Surrogate-model predictions (not simulated directly):

Q: What does an ML model of the study of a defect (r²SCAN, against HSE06's band edges) give for a Hf substitutional on Ga in orthorhombic CaGa2Si2O8 [#36] (remark: further charges may be stable)?
A: The E_form (mid-gap Fermi level, growth conditions favoring the defect) is 0.13 eV.

Q: What does ML-r²SCAN with HSE06 band edges give for antisite N on the Sc sublattice in monoclinic ScAl3H13C17N5 [#11] (in the growth that favours it most) (remark: further charges may be stable)?
A: The defect formation enthalpy with the Fermi energy at midgap is 4.71 eV.

Task: estimate the ML-HSE06 + SOC result for Ge/GaSb0.125As0.875, coherently strained to (001)-oriented AlAs0.8125Sb0.1875 (remark: this method failed a lab check).
Answer: valence band offset (Ge relative to GaAs0.875Sb0.125) 0.45 eV

Q: What does ML-DFT-HSE06 give for monoclinic InPtF7 [#14]?
A: The predicted band gap is 3.91 eV.

Q: What does ML-r²SCAN with HSE06 band edges give for a VSi2 contact on AlGaAs2(110) (remark: this method failed a lab check)?
A: The electron injection barrier is 0.86 eV.

Task: estimate the ML-r²SCAN on a learned potential's paths result for K diffusion via vacancies in monoclinic K6AlVO6 [#8] (ion charge: 2, path: the easiest).
Answer: barrier height for migration 0.48 eV

Q: What does ML-DFT-r2SCAN give for a pair of Co_Sb and Sb_Co antisite defects in CoSb3 skutterudite (charge: 0)?
A: The formation energy of a close antisite pair is 5.20 eV.

Task: estimate the ML-DFT-r2SCAN result for cubic Sc3Cu2ZnSi3 [#216].
Answer: predicted band gap 0.00 eV

Task: estimate the ML-r²SCAN+rVV10 with HSE06 band edges result for Fm-3m HoAs(100) on P4/nmm SnO(001) (remark: this method failed a lab check; 4f levels left out).
Answer: electron injection barrier -0.14 eV

Task: estimate the ML-r²SCAN+rVV10 with HSE06 band edges result for the orthorhombic Bi2SiO5(110)/orthorhombic YCuS2(100) heterojunction.
Answer: valence band offset (Bi2SiO5 relative to YCuS2) -2.13 eV

Q: What does an ML model of a dielectric-dependent hybrid + SOC give for LaGaO3/KNb0.75Ta0.25O3, coherently strained to (001)-oriented LaGaO3 (remark: this method failed a lab check)?
A: The conduction band offset (KTa0.25Nb0.75O3 relative to LaGaO3) is -2.68 eV.

Task: estimate the ML-r²SCAN+rVV10 with HSE06 band edges result for the cubic AcH2(110)/GaSe(0001) [P63/mmc] interface, fit 2 (remark: this method failed a lab check).
Answer: electron injection barrier 0.44 eV

Q: What does ML-r²SCAN with HSE06 band edges give for a ZrRu contact on Si(111), with interfacial Li (remark: this method failed a lab check)?
A: The electron injection barrier is 0.37 eV.

Q: What does ML-r²SCAN+U give for a pair of Zn_Si and Si_Zn antisite defects in tetragonal Ba2ZnSi2O7 [#113] (charge: 0)?
A: The formation energy of a close antisite pair is 2.35 eV.

Q: What does ML-DFT-r2SCAN give for monoclinic Sr8IrRh2 [#8]?
A: The predicted band gap is 0.00 eV.

Q: What does ML-DFT-r2SCAN give for cubic LaBi2In [#225]?
A: The predicted band gap is 0.00 eV.